Estimated by a model fitted to DFT

P4/mmm MnPt(110) on Fm-3m CoSi2(111) by estimated r²SCAN+rVV10 → work of separation 3.42 J/m²
rhombohedral MgAl₂Se₄(0001) grown on tetragonal Ga₂Te₅(100) by estimated r²SCAN+rVV10 → work of separation 0.18 J/m²